Machine-learning estimates for possibly hypothetical materials (not calculations)

CdHf gate on ZrO$_{2}$
functional: ML-r²SCAN
remark: a learned potential made the glass; this method failed a lab check
WF_eff: 3.68 eV

Pd$_{12}$Bi$_{3}$Se (space group P4/mmm)
functional: ML-r²SCAN
ΔE$_{f}$: -0.19 eV per atom

Pb$_{3}$ZrO$_{5}$ (space group Pca2$_{1}$)
functional: ML-HSE06 with spin-orbit coupling where it matters, over all directions
conduction-band effective mass: 0.52 m₀

AgInTeS(010) slab (space group Cc), from the bulk band edges
functional: ML-HSE06
ionization potential (IP): 5.82 eV

SnSiSe glass (atomic ratio Sn:Si:Se = 36:13:51)
functional: an ML model of a learned potential
ρ$_{mass}$: 4.62 g/cm3

BaCaCuS$_{3}$(131) slab (space group C2/m)
functional: ML-r²SCAN
surface formation energy: 0.43 J/m^2

KPa$_{3}$O$_{8}$(0001) slab (space group P6$_{3}$/mmc)
functional: ML-r2SCAN+rVV10
ionization potential (IP): 3.80 eV

copper(II) hexafluorotitanate (CuTiF$_{6}$) (space group Fm-3m)
functional: ML-HSE06
high-frequency relative permittivity: 2.32